1. Ba24TiSi7O40 (I-4m2): ML-r2SCAN0 crystal density 5.62 g/cc
2. AcGa2WO7 (P31): ML-hybrid DFT (HSE06) below-gap reflectance 0.116
3. Ga3Mo2RuO13 (P-1): ML-r2SCAN+rVV10 splitting between the lowest CB and the next like-spin CB 0.10 eV
4. Ni2Si3 (Fdd2, No. 43): ML-DFT (r2SCAN) crystal density 5.17 g/cc
5. Sc4Co3CuTc6Ir6 (P2/m): ML-DFT (r2SCAN) interband ε_2 at 1 eV 52.6
6. TlAs4F13 (I-4): ML-DFT (r2SCAN) stiffness matrix element C66 3.5 GPa
7. CaPt2IrO6 (Cmmm): ML-DFT (r2SCAN) Fermi-level density of states g(E_F) in the presence of SOC 0.272 per eV per atom
8. Ge4LiPt3 (P63mc, No. 186): ML-DFT (r2SCAN) solar absorptance α_s (opaque) 41.9 %
9. AlCo4In3 (I4/mmm, No. 139): ML-DFT (r2SCAN) absolute value of the spin polarization at E_F 0.0 %
10. ClCsF2Ge (P21/m, No. 11): ML-r2SCAN+rVV10 energy offset between the first and second valence bands 0.104 eV
11. K2CdGeS4 (Amm2): ML-r2SCAN+rVV10 shifted to the HSE06 gap energy at which direct absorption first reaches 1 per micrometre 3.78 eV
12. NbMnSi (Pnma), (210) surface: ML-DFT (r2SCAN) tensile surface stress τ averaged over in-plane directions 1.54 N/m
13. BNa3P2 (P21/c, No. 14), oxygen replacing phosphorus (O_{P}), at the chemical potential limit most favorable to the defect: ML-r2SCAN with HSE06 band edges (remark: further charges may be stable) E_f(q = -1, E_F = E_VBM) 3.93 eV
14. O4Sn2Zr (P42/mbc, No. 135): ML-DFT (r2SCAN) conduction-band polaron mass 0.95 m_0
15. As2Fe3Ge2P3Sr4 (P4/nmm, No. 129): ML-r2SCAN+rVV10 stiffness matrix element C11 116 GPa
16. LaMg3(110) [Fm-3m] covered by Mg(0001) [P63/mmc]: ML-r2SCAN+rVV10 ΔΦ (film relative to the substrate) 0.22 eV